Properties predicted by machine learning (not simulated directly)

Cu alloyed with P (T = 900 K) by ML-DFT-r2SCAN -> free energy of segregation to grain boundaries -0.8 eV